ML-hybrid DFT (HSE06) gives Sn on Cd's site in CdZnO2 (Pna21) (remark: further charges may be stable) a transition level above valence band (+1/0) of 1.7 eV.

ML-DFT (r2SCAN) gives the (0001) rhombohedral SrB surface (#166) an adsorption energy of F by r2SCAN of -3.1 eV.